Formula  Space group  Method  Static refractive index n(0)
monoclinic Sr2MgFeSi4O12  C2  ML-r²SCAN+U shifted to the HSE06 gap  1.70